Q: What does ML-r2SCAN+rVV10 give for the NiAl (110)/δ-MoN-structured MoN (10−10) interface?
A: The spacing is 1.7 Å.

Task: estimate the ML-r2SCAN+rVV10 result for the CuAu (101)/Ga<sub>2</sub>O<sub>3</sub> (010) (β-gallia type) interface.
Answer: spacing 2.0 Å

Task: estimate the ML-r2SCAN+rVV10 result for the TiN (001)/orthorhombic perovskite-structured LaInO<sub>3</sub> (010) interface.
Answer: spacing 1.9 Å

Q: What does ML-r2SCAN+rVV10 give for the Ni (001)/scheelite-structured BaWO<sub>4</sub> (101) interface?
A: The spacing is 2.1 Å.

Q: What does ML-r2SCAN+rVV10 give for the AgMg (110)/delafossite-structured CuAlO<sub>2</sub> (01−12) interface?
A: The spacing is 2.0 Å.

Task: estimate the ML-r2SCAN+rVV10 result for the Os (0001)/X2 oxyorthosilicate-structured Y<sub>2</sub>SiO<sub>5</sub> (001) interface.
Answer: spacing 2.2 Å

Q: What does ML-r2SCAN+rVV10 give for the Os (0001)/orthorhombic perovskite-structured CaTiO<sub>3</sub> (001) interface?
A: The spacing is 1.8 Å.

Q: What does ML-r2SCAN+rVV10 give for the NiAl (110)/orthorhombic perovskite-structured LaInO<sub>3</sub> (001) interface?
A: The spacing is 1.7 Å.

Task: estimate the ML-r2SCAN+rVV10 result for the Rh (111)/ilmenite-structured MgTiO<sub>3</sub> (0001) interface.
Answer: spacing 2.2 Å

Task: estimate the ML-r2SCAN+rVV10 result for the La (001)/MnP-structured NiGe (210) interface.
Answer: spacing 1.7 Å

Q: What does ML-r2SCAN+rVV10 give for the CoAl (110)/Co2Si-structured Ni<sub>2</sub>Si (101) interface?
A: The spacing is 1.8 Å.

Task: estimate the ML-r2SCAN+rVV10 result for the Mg (0001)/berlinite-structured GaPO<sub>4</sub> (01−12) interface.
Answer: spacing 1.2 Å

Task: estimate the ML-r2SCAN+rVV10 result for the Ca (111)/wolframite-structured MgWO<sub>4</sub> (010) interface.
Answer: spacing 1.5 Å

Q: What does ML-r2SCAN+rVV10 give for the Au (111)/C-terminated antiperovskite-structured Ti<sub>3</sub>AlC (111) interface?
A: The spacing is 1.7 Å.

Task: estimate the ML-r2SCAN+rVV10 result for the Ca (111)/orthorhombic perovskite-structured NaTaO<sub>3</sub> (001) interface.
Answer: spacing 1.2 Å

Q: What does ML-r2SCAN+rVV10 give for the NiAl (110)/sinoite-structured Si<sub>2</sub>N<sub>2</sub>O (010) interface?
A: The spacing is 1.8 Å.

Q: What does ML-r2SCAN+rVV10 give for the V (110)/FeB-structured ZrSi (111) interface?
A: The spacing is 1.5 Å.

Task: estimate the ML-r2SCAN+rVV10 result for the W (110)/Ga<sub>2</sub>O<sub>3</sub> (010) (β-gallia type) interface.
Answer: spacing 1.5 Å

Q: What does ML-r2SCAN+rVV10 give for the Na (110)/anti-anatase-structured Mo<sub>2</sub>N (100) interface?
A: The spacing is 2.5 Å.

Q: What does ML-r2SCAN+rVV10 give for CuPd(110) on TaN-ended Ta2N(10−11) (ε-Fe2N structure)?
A: The spacing is 1.9 Å.

Q: What does ML-r2SCAN+rVV10 give for Pb(111) on Zr-ended CaZrO3(010) (orthorhombic perovskite structure)?
A: The spacing is 2.6 Å.

Q: What does ML-r2SCAN+rVV10 give for the Tl (0001)/zircon-structured ZrSiO<sub>4</sub> (101) interface?
A: The spacing is 2.6 Å.

Q: What does ML-r2SCAN+rVV10 give for W(110) on TaB(111) (CrB structure)?
A: The spacing is 1.9 Å.

Q: What does ML-r2SCAN+rVV10 give for the Nb (110)/C-terminated tungsten carbide-structured WC (0001) interface?
A: The spacing is 1.4 Å.